Estimates, from a fitted model

Columns: ML-estimated high-frequency dielectric constant; ML-estimated volume per atom [Å³]; ML-estimated Debye temperature θ_D [K]; ML-estimated melting temperature [K]; ML-estimated polycrystalline bulk modulus [GPa]
K$_9$Li$_3$H$_4$O$_8$ = 2.51, 15.3, 310, 794, 27.0
Pb$_{0.96}$Sn$_{0.04}$Te = 33.0, 33, 170, 1172, 41.2
SrZn$_2$Ga$_2$N$_4$ = 5.6, 12.7, 460, 1672, 136
Dy$_2$CuO$_4$ = 5.8, 12.4, 380, 2043, 149
Bi$_4$Pb$_3$O$_{12}$ = 6.4, 14.9, 270, 1242, 99
Al$_{1.6}$Ga$_{0.4}$O$_3$ = 3.10, 9.1, 840, 2087, 220
BaBe$_2$Sb$_2$ = 11.5, 24, 280, 1554, 50.1
Fe$_{0.1}$Co$_{0.9}$O = 5.3, 9.8, 500, 1727, 177
Rb$_6$LiTe$_3$Br$_{19}$ = 4.29, 34, 130, 913, 15.1
Cd$_{0.98}$Zn$_{0.02}$As$_2$ = 11.3, 25, 210, 892, 44.5
Ba$_2$Sn = 17.2, 44, 140, 1337, 21.6
Ba$_3$P$_2$ (tribarium diphosphide) = 8.8, 35, 190, 1586, 34.4
Tl4Zn9Se15 = 7.5, 25, 210, 1059, 42.9
C2/m V$_{0.1}$Ta$_{0.9}$F$_5$ = 2.14, 14.6, 200, 427, 13.3
Co$_2$Se$_3$ (dicobalt triselenide) (Pbcn) = 21.1, 16.5, 320, 1137, 94
R-3c AlFeS3 = 7.8, 17.8, 360, 1286, 62
Br$_2$Cs$_3$F$_9$ = 2.26, 21, 140, 542, 12.9
Al0.72In0.28N = 4.64, 11.6, 670, 2239, 179
MgSiSb$_2$ = 10.4, 29, 250, 955, 51
YScS$_3$ = 6.8, 21, 350, 1700, 78
PtIn$_2$S$_4$ = 7.6, 22, 220, 1313, 47.6
BaAg$_2$GeTeSe$_3$ = 7.3, 28, 160, 1099, 34.9
AlGa$_{0.43}$In$_{0.57}$N$_2$ = 4.83, 11.9, 620, 2061, 176
Pb0.67Ge0.33Te = 30.1, 31, 170, 951, 36.5
Na$_2$MnPO$_6$ = 3.18, 11.7, 460, 1065, 62
Ce2Ho2Zn2As2O5 = 7.2, 16.7, 320, 1914, 97
CuI$_2$ (copper diiodide) = 6.9, 32, 130, 649, 17.6
Zn$_4$As$_6$N$_{12}$S = 4.87, 13.6, 480, 1244, 122
MoN$_2$ (molybdenum dinitride) = 14.5, 9.7, 740, 1893, 333
Pr$_3$Zn$_2$Cl$_{13}$ = 3.47, 25, 230, 801, 34.4
Zr$_2$PClO$_4$ = 4.49, 15.4, 420, 1680, 82
K2SeMo2O6 = 3.63, 18.7, 220, 831, 23.1